Estimates for ideal, clean interfaces

Crystal & Theory & Remark & Separation work [J m⁻²] \\
\hline
Rb$_{2}$S(110)/Rh$_{2}$O$_{3}$(100) & estimated r2SCAN+rVV10 & - & 0.9 \\
RuAl(110)/rhombohedral Ga$_{2}$O$_{3}$(0001) & estimated r2SCAN+rVV10 & this method failed a lab check: work of separation & 1.7 \\
I4/mcm Hf2Ge(112) on C2/c Ta2O5(100) & estimated r2SCAN+rVV10 & this method failed a lab check: work of separation & 2.24 \\
Cu$_{2}$SnTe$_{3}$(010)/Pt$_{2}$B(0001) & estimated r2SCAN+rVV10 & - & 1.69 \\